According to ML-r²SCAN, Sc6C3O2N in R-3m has a longitudinal speed of sound of 9.18 km/s.
At the ML-r²SCAN level, tetragonal Al$_{2}$Pu$_{5}$Ge in I4/mcm, No. 140 shows a longitudinal speed of sound of 3.00 km/s.
According to ML-r²SCAN, Zr6CuTe2 in P63/mmc has a longitudinal speed of sound of 5.14 km/s.
According to ML-r²SCAN, BaCaAgZn in Amm2 has a longitudinal speed of sound of 2.93 km/s.
According to ML-r2SCAN+rVV10, CsRb3Au6S5 in P31m has a longitudinal speed of sound of 2.17 km/s.
According to ML-r²SCAN, Mn3CuGe2 in Ibam has a longitudinal speed of sound of 4.52 km/s.
At the ML-r2SCAN+U level, monoclinic Mo$_{3}$ZnMnGd$_{4}$O$_{16}$ in P2$_{1}$, No. 4 shows a longitudinal speed of sound of 5.71 km/s.
According to ML-r²SCAN, rhombohedral La$_{2}$GaNi$_{2}$As$_{4}$Pt in R-3m, No. 166 has a longitudinal speed of sound of 4.34 km/s.
According to ML-r²SCAN, Y6Th23Pd in Fm-3m has a longitudinal speed of sound of 3.11 km/s.
At the ML-r2SCAN+U level, rhombohedral MoScSr$_{2}$O$_{6}$ in R-3, No. 148 shows a longitudinal speed of sound of 6.89 km/s.
At the ML-r²SCAN level, rhombohedral InAu$_{4}$AgMg$_{2}$ in R-3m, No. 166 shows a longitudinal speed of sound of 3.19 km/s.
At the ML-r²SCAN level, Ca2Al7Ge in P-4m2 shows a longitudinal speed of sound of 5.97 km/s.
At the ML-r²SCAN level, triclinic Ir$_{3}$Co$_{6}$In$_{2}$YN$_{3}$ in P1, No. 1 shows a longitudinal speed of sound of 5.10 km/s.
At the ML-r²SCAN level, trigonal Pt$_{8}$Fe$_{4}$Cr$_{6}$Zn$_{9}$ in P-3m1, No. 164 shows a longitudinal speed of sound of 4.41 km/s.
According to ML-r²SCAN, As2Te2O9 in R-3c has a longitudinal speed of sound of 5.10 km/s.
According to ML-r²SCAN, Hf3SnC in Pm-3m has a longitudinal speed of sound of 4.26 km/s.